Estimates, from a fitted model

Columns: ML-estimated band gap [electronvolts]; ML-estimated static dielectric constant ε_s
BaPbS<sub>3</sub> = 1.63, 22.7
LiZn<sub>0.95</sub>Cd<sub>0.05</sub>As = 1.39, 14.9
Pr<sub>2</sub>CuS<sub>4</sub> = 1.76, 18.4
Ca<sub>5</sub>ZnO<sub>6</sub> [Fm-3m] = 5.58, 12.3
LiCu2I4 = 2.77, 6.3
Cu<sub>1.84</sub>Ni<sub>0.16</sub>O = 2.41, 7.7
SiSb<sub>0.85</sub>Ge<sub>0.15</sub> = 0.95, 18.8
Na3BAs2 = 1.90, 10.3
Co<sub>0.25</sub>Zn<sub>0.75</sub>V<sub>2</sub>O<sub>6</sub> = 1.72, 11.7
Al<sub>0.46</sub>Ga<sub>0.54</sub>As = 1.99, 11.7
Rb<sub>4</sub>S<sub>4</sub>Ga<sub>19</sub> = 1.25, 16.4
ZnPO<sub>4</sub> = 5.90, 6.7
Ba3O4Br2 = 3.47, 10.5
Li4.6Ga0.4TeO6 = 4.69, 10.6
YH<sub>0.92</sub>K<sub>0.08</sub>Se = 2.33, 14.7
RbY<sub>0.9</sub>Sc<sub>0.1</sub>S<sub>2</sub> = 3.82, 10.8